Q: What does ML-r²SCAN+rVV10 with HSE06 band edges give for a tetragonal SnF4(001)/chalcopyrite AgAlTe2(101) stack?
A: The ΔEv (film relative to the substrate) is -5.20 eV.

Task: estimate the ML-r²SCAN+rVV10 with HSE06 band edges result for a tetragonal HgCdTe2(001) [zincblende (100)]/tetragonal CuInSe2(110) stack.
Answer: ΔEv (film relative to the substrate) 0.13 eV

Q: What does ML-r²SCAN+rVV10 with HSE06 band edges give for a trigonal CaMg2Bi2(0001)/monoclinic Ba2ZnO3(001) stack, lattice match 3?
A: The ΔEv (film relative to the substrate) is 3.72 eV.

Task: estimate the ML-r²SCAN+rVV10 with HSE06 band edges result for a tetragonal BaTe2(112)/antiferroelectric PbZrO3(001) stack.
Answer: ΔEv (film relative to the substrate) 2.48 eV

Task: estimate the ML-r²SCAN+rVV10 with HSE06 band edges result for a triclinic Ca2V2O7(101)/rhombohedral InF3(10-14) stack.
Answer: ΔEv (film relative to the substrate) 2.38 eV

Task: estimate the ML-r²SCAN+rVV10 with HSE06 band edges result for a hexagonal AlN(11-20)/wurtzite-derived Zn2PN3(100) stack.
Answer: ΔEv (film relative to the substrate) -0.06 eV

Task: estimate the ML-r²SCAN+rVV10 with HSE06 band edges result for an ε-ZnO2H2(101)/chalcopyrite MgGeP2(100) stack.
Answer: ΔEv (film relative to the substrate) -2.99 eV

Q: What does ML-r²SCAN+rVV10 with HSE06 band edges give for a monoclinic LaNbO4(010)/monoclinic MnPS3(001) stack, lattice match 2?
A: The ΔEv (film relative to the substrate) is -1.09 eV.

Task: estimate the ML-r²SCAN+rVV10 with HSE06 band edges result for I4/mmm K2HgO2(001) on P-4m2 InGaAs2(100) [zincblende (110)].
Answer: ΔEv (film relative to the substrate) 0.12 eV

Q: What does ML-r²SCAN+rVV10 with HSE06 band edges give for a monoclinic Zn3Mo2O9(10-2)/rhombohedral double perovskite Ba2BiSbO6(10-14) stack?
A: The ΔEv (film relative to the substrate) is -1.52 eV.

Q: What does ML-r²SCAN+rVV10 with HSE06 band edges give for a cubic RbAu(110)/orthorhombic CaBr2(110) stack?
A: The ΔEv (film relative to the substrate) is 3.45 eV.

Task: estimate the ML-r²SCAN+rVV10 with HSE06 band edges result for P63mc BeO(11-20) on R-3 ScCl3(0001).
Answer: ΔEv (film relative to the substrate) 0.52 eV

Q: What does ML-r²SCAN+rVV10 with HSE06 band edges give for Fd-3m ZnGa2O4(111) on C2/m MgV2O6(201)?
A: The ΔEv (film relative to the substrate) is 1.74 eV.

Q: What does ML-r²SCAN+rVV10 with HSE06 band edges give for a chalcopyrite-type CuPN2(110)/CrVO4-type InVO4(112) stack?
A: The ΔEv (film relative to the substrate) is 2.34 eV.

Q: What does ML-r²SCAN+rVV10 with HSE06 band edges give for Cmcm Ta3N5(110) on Pn-3m Cu2O(111)?
A: The ΔEv (film relative to the substrate) is -0.74 eV.

Q: What does ML-r²SCAN+rVV10 with HSE06 band edges give for a cubic GeTe(111)/rhombohedral MgB9N(0001) stack?
A: The ΔEv (film relative to the substrate) is 1.13 eV.

Q: What does ML-r²SCAN+rVV10 with HSE06 band edges give for R-3m RbLaO2(10-14) on Fm-3m AgCl(100)?
A: The ΔEv (film relative to the substrate) is -0.50 eV.

Task: estimate the ML-r²SCAN+rVV10 with HSE06 band edges result for a hexagonal InGaO3(11-20)/cubic ZnFe2O4(100) stack.
Answer: ΔEv (film relative to the substrate) -0.84 eV

Task: estimate the ML-r²SCAN+rVV10 with HSE06 band edges result for a rhombohedral CaGa2As2(20-25)/cubic MgTe2(110) stack.
Answer: ΔEv (film relative to the substrate) 1.75 eV

Task: estimate the ML-r²SCAN+rVV10 with HSE06 band edges result for a cubic GaSb(110)/cubic RbBr(100) stack.
Answer: ΔEv (film relative to the substrate) 2.53 eV

Task: estimate the ML-r²SCAN+rVV10 with HSE06 band edges result for a cubic Lu2Ti2O7(110)/cubic SrSe(100) stack.
Answer: ΔEv (film relative to the substrate) -2.37 eV

Task: estimate the ML-r²SCAN+rVV10 with HSE06 band edges result for a hexagonal InGaO3(10-12)/hexagonal ZnO(0001)A stack.
Answer: ΔEv (film relative to the substrate) -0.81 eV

Q: What does ML-r²SCAN+rVV10 with HSE06 band edges give for a tetragonal CuGaTe2(110)/tetragonal YPO4(100) stack?
A: The ΔEv (film relative to the substrate) is 4.16 eV.

Task: estimate the ML-r²SCAN+rVV10 with HSE06 band edges result for Fd-3m Ge(111) on Pnnm RuSb2(010).
Answer: ΔEv (film relative to the substrate) 0.60 eV